Neural-network predictions for real and hypothetical materials

We ran ML-r²SCAN+rVV10 on amorphous Mo68Ta22Si10 oxynitride with 32% N (remark: a learned potential made the glass) and found that its E$_{form}$ is -2.02 eV per atom.

We ran ML-r²SCAN+rVV10 on orthorhombic Ca$_2$SnSe$_4$ (100) [Pnma, no. 62] (from the bulk band edges) and found that its valence band maximum below the vacuum level is 6.57 eV.

When tetragonal Cd$_2$AlAsCl$_4$ [I4$_1$/a, no. 88] is calculated with ML-HSE06 hybrid DFT, the predicted energy gap is 3.17 eV.

We ran ML-r²SCAN+rVV10 on amorphous Sb61Pb39 oxynitride with 33% N (remark: a learned potential made the glass) and found that its Young's modulus E is 41.8 GPa.

When the interface of β-Al$_{0.75}$Ga$_{1.25}$O$_3$ with β-Al$_{1.5}$In$_{0.5}$O$_3$ (substrate: β-Ga$_2$O$_3$(001)) is calculated with an ML model of a dielectric-dependent hybrid + SOC (remark: this method failed a lab check), the valence band step from β-Al$_{1.5}$In$_{0.5}$O$_3$ to β-Al$_{0.75}$Ga$_{1.25}$O$_3$ is 0.21 eV.

We ran ML-r²SCAN+rVV10 on non-crystalline Hf$_{31}$Ta$_{3.8}$O$_{52.1}$N$_{13}$ (remark: a learned potential made the glass) and found that its density (d) is 9.68 g cm⁻³.

When orthorhombic SrTmMg$_2$In$_4$ [Amm2, no. 38] is calculated with ML-r2SCAN meta-GGA, the modulus of rigidity (G) is 26.8 GPa.

We ran ML-HSE06 hybrid DFT on monoclinic SrNb$_2$V$_2$O$_{11}$ [Cm, no. 8] and found that its predicted energy gap is 3.62 eV.

When bilayer NiIrTe$_4$ is calculated with ML-r²SCAN+rVV10 (remark: this method failed a lab check), the interlayer separation energy is 0.748 J/m2.

We ran ML-r2SCAN meta-GGA on amorphous zirconium-titanium-aluminum (57 at.% Zr, 29 at.% Ti and 14 at.% Al) (remark: a learned potential made the glass) and found that its density (d) is 5.63 g cm⁻³.

We ran ML-r2SCAN meta-GGA on tetragonal MgPt$_6$Sb [P4/mmm, no. 123] and found that its plasma energy ħω_p is 3.15 eV.

We ran ML-r²SCAN+U on rhombohedral CdSnF$_6$ [R$\bar{3}$, no. 148] and found that its ΔH$_f$ is -2.67 eV per atom.

When the (401) surface of PtAuZn6 [C2/m] is calculated with ML-r2SCAN meta-GGA, the work function Φ is 4.53 eV.

When 1L InSe supported on PtTe is calculated with ML-r²SCAN+rVV10, the rigid work of separation is 0.31 J/m2.

We ran ML-r2SCAN meta-GGA on amorphous Sb55Al45 oxide (remark: a learned potential made the glass) and found that its E$_{form}$ is -2.32 eV per atom.

We ran ML-r2SCAN meta-GGA on tetragonal FrCuF$_4$ [P4/mbm, no. 127] and found that its effective mass of electrons is 3.5 m₀.